Machine-learning estimates, not calculations

With surrogate DFT-HSE06, we obtain for a K–C defect pair (K_i–C_Zr) in monoclinic ZrO2 [P21/c, #14] (remark: shallow levels aren't counted) a (1+/1-) CTL above the VBM of 3.91 eV.

Calculations on an O–Na defect pair (O_i–Na_Hf) in monoclinic HfO2 [P21/c, #14] with ML-estimated DFT-HSE06 yield a binding energy of the complex for Fermi level at the host's own trapped hole's level (energy released on pairing) of 0.55 eV.

Calculations on a Li–Te defect pair (Li_i–Te_Si) in c-Si with estimated DFT-HSE06 yield a binding energy of the complex for neutral defects (energy released on pairing) of 0.43 eV.

Calculations on a Li–In defect pair (Li_Al–In_Al) in theta-Al2O3 with ML-DFT-HSE06 (remark: shallow levels aren't counted) yield an acceptor ionization energy (0/1-) of 1.14 eV.